# Properties predicted by machine learning for known or invented materials (not first-principles results)

Crystal & Theory & Remark & Result \\
\hline
tetragonal Sr$_2$TiO$_4$(001)/hexagonal BN(0001) junction & ML-r2SCAN+rVV10 with HSE06 band edges & - & band offset VBM(Sr$_2$TiO$_4$) − VBM(BN) 1.91 eV \\
trigonal SrZn$_2$As$_2$(0001)/rhombohedral CaCN$_2$(01$\bar{1}$2) junction & ML-r2SCAN+rVV10 with HSE06 band edges & - & band offset VBM(SrZn$_2$As$_2$) − VBM(CaCN$_2$) 2.16 eV \\
orthorhombic GeSe(001)/monoclinic Ta$_2$O$_5$(100) junction & ML-r2SCAN+rVV10 with HSE06 band edges & - & band offset VBM(GeSe) − VBM(Ta$_2$O$_5$) 3.67 eV \\
cubic BaTe(100)/perovskite LaLuO$_3$(001) junction & ML-r2SCAN+rVV10 with HSE06 band edges & - & band offset VBM(BaTe) − VBM(LaLuO$_3$) 1.54 eV \\
P63mc CdSe(0001)B on Pnma Sb2S3(101) & ML-r2SCAN+rVV10 with HSE06 band edges & - & band offset VBM(CdSe) − VBM(Sb$_2$S$_3$) 0.27 eV \\
R-3 CrBr3(0001) on R-3m RbHoS2(0001) & ML-r2SCAN+rVV10 with HSE06 band edges & 4f levels left out & band offset VBM(CrBr$_3$) − VBM(RbHoS$_2$) -1.91 eV \\
rhombohedral MgAl$_2$Se$_4$(0001)/rhombohedral Ba$_2$BiSbO$_6$(10$\bar{1}$4) junction & ML-r2SCAN+rVV10 with HSE06 band edges & - & band offset VBM(MgAl$_2$Se$_4$) − VBM(Ba$_2$BiSbO$_6$) 0.24 eV \\
scheelite-type SrZnF$_4$(001)/orthorhombic Sb$_2$Se$_3$(100) junction & ML-r2SCAN+rVV10 with HSE06 band edges & - & band offset VBM(SrZnF$_4$) − VBM(Sb$_2$Se$_3$) -4.39 eV \\